Provenance: each value below was estimated by a machine-learned model emulating the named method, and none was calculated or measured. Some random noise has been added.

Note that the ML-predicted r2SCAN dopant segregation energy for a single In atom replacing Si where Ni3Sb meets Si(001) (remark: an idealized interface) is -1.1 eV.
The short answer is that the ML-predicted r2SCAN interface segregation energy for a single Hf interstitial at the buried interface of W (bcc)-covered Si(111) (remark: an idealized interface) is about -2.1 eV.
What does ML-predicted r2SCAN give for the best-site segregation energy of interstitial Ag at the SiGe(110) face beneath a layer of PtSi (remark: an idealized interface)? -2.1 eV.
Note on a substitutional Al atom placed at the Os (hcp)-on-Ge(001) interface (remark: an idealized interface): segregation energy with ML-predicted r2SCAN is -0.7 eV.
Within the ML-predicted r2SCAN approximation, the solute segregation energy (energy with the dopant at its preferred interface site less that with it in the semiconductor) for the Zr interstitial at an interface site in the YAu/Si(110) stack (remark: an idealized interface) takes the value -1.5 eV.
[ML-predicted r2SCAN] The bulk-to-interface transfer energy (dopant energy at the best interface site minus that in the semiconductor) for N on the Ge sublattice at the buried interface of PdSi-covered Ge(111) (remark: an idealized interface) is about -1.58 eV.
Modelling a single Zn interstitial at the plane of contact between HfRu (relaxed from COD 1538250) and Si(001) (remark: an idealized interface) with ML-predicted r2SCAN, one finds that the best-site segregation energy (interface minus semiconductor interior) is -2.2 eV.
What does ML-predicted r2SCAN give for the bulk-to-interface transfer energy (dopant energy at the best interface site minus that in the semiconductor) of an extra Au atom between lattice sites at the interface of Re on SiGe(110) (remark: an idealized interface)? about -1.9 eV.
For reference, the ML-predicted r2SCAN interface segregation energy for the Au interstitial at the interface that Ge(110) forms with Ag (fcc) (remark: an idealized interface) is about -1.7 eV.
The ML-predicted r2SCAN functional places the bulk-to-interface segregation energy for interstitial Ag in the interfacial region of amorphous Y2O3/Si(001) (remark: an idealized interface; a learned potential made the glass) at -1.5 eV.
Method: ML-predicted r2SCAN; property: segregation energy (energy change on moving the dopant from inside the semiconductor to its most stable interface site); structure: a single Ni interstitial at the interface that Si(110) forms with FeCo2Si (remark: an idealized interface); value: -2.5 eV.
We consider the amorphous TiO2/Si(001) interface with Cl at an interstitial site (remark: an idealized interface; a learned potential made the glass), for which the ML-predicted r2SCAN interface segregation energy (referenced to the dopant inside the semiconductor, negative if the best interface site attracts it) is -4.2 eV.
Result for amorphous Y2O3 on Si(001) with a single B atom replacing Si at the interface (remark: an idealized interface; a learned potential made the glass), ML-predicted r2SCAN level, best-site segregation energy: -0.6 eV.
The ML-predicted r2SCAN value of the bulk-to-interface transfer energy (dopant energy at the best interface site minus that in the semiconductor) for Co at an interstitial site at the interface between MoAl5 (relaxed from COD 1522874) and Si(111) (remark: an idealized interface) is -2.33 eV.
At the ML-predicted r2SCAN level, the energy of segregation (dopant at the optimal interface site minus dopant in the semiconductor) for ZrGe2 on Si(001) with the Mg_Si substitutional defect at the interface (remark: an idealized interface) is about -2.3 eV.
Going by ML-predicted r2SCAN, the segregation energy (negative when the best interface site is more stable than a site inside the semiconductor) for the Se-on-Si substitution in the interfacial region of amorphous SiO2/Si(001) (remark: an idealized interface; a learned potential made the glass) should be about -1.0 eV.
Entry for the Au_i defect at the interface of Si(001) with an overlayer of amorphous Nb2O5 (remark: an idealized interface; a learned potential made the glass): ML-predicted r2SCAN segregation energy (minimum dopant energy over interface sites minus its energy within the semiconductor) = -3.17 eV.
